Estimated by a model fitted to DFT

Formula & Space group & System & Method & Remark & (0/1-) acceptor level below the conduction band [eV] \\
\hline
4H-SiC & No. 186 & pair made of Na at an interstitial site and a Mg dopant on a Si site & estimated HSE06 & shallow levels aren't counted & 2.44 \\